Predictions of a model fitted to DFT for known or invented materials (not simulated directly)

crystal & symmetry & theory & remark & result \\
\hline
amorphous Mg0.7Zn0.3O1 on GaN & - & ML-r2SCAN with hybrid band edges & a learned potential made the glass; this method failed a lab check & conduction-band offset ΔE_c (Mg0.7Zn0.3O1 relative to GaN) 0.24 eV \\
InLiBi(CO3)(AsO4) & P21 & ML-r2SCAN+U & - & effective hole mass 4.3 m_e \\
Zn0.375Mg0.625S0.1875Te0.8125/Al0.4375Ga0.5625Sb on ZnTe(001) & - & ML-HSE06 + SOC & this method failed a lab check & CBO (Al0.4375Ga0.5625Sb − Zn0.375Mg0.625S0.1875Te0.8125) -0.07 eV \\
amorphous SiSeS (atomic ratio Si:Se:S = 45:28:27) & - & ML-r2SCAN+rVV10 & a learned potential made the glass & density (d) 2.62 g cm⁻³ \\